Estimates, from a fitted model

For each compound: ML-estimated formation enthalpy [eV/atom]; ML-estimated coefficient of thermal conductivity [W/(m K)]; ML-estimated compression modulus [GPa]; ML-estimated highest zone-center phonon frequency [cm-1]; ML-estimated melting point T_m [kelvin]
Ga2FeNi -0.30 23.5 150 257 1226
AlFe2N3 -0.65 27.2 160 721 1778
Gd4O3 -2.69 3.00 110 362 2167
AuP1.96As0.04 -0.12 2.31 90 486 1083
SrNi5 -0.09 35.6 120 292 1540
Yb2Si5O13 -3.36 5.3 110 1170 1842
PtSe -0.32 11.3 100 275 1503
ZrSn3 -0.45 29.7 80 180 1323
Rb2Re3Se4I3 -0.70 0.72 15 302 926
SrRbNO4 -1.71 1.22 37 1377 1023
LiNbHg2O5 -1.72 1.24 80 848 1108
Sr6Cd3Ga4As8P2 -0.83 1.21 53 293 1390
Sr3Mn2I3F7 -3.05 1.32 41 401 1108
Cd2V6O17 -2.22 2.31 100 975 1258
FeN0.8918O0.0182 -0.23 25.3 190 628 1668
EuSn -0.81 8.3 39 126 1453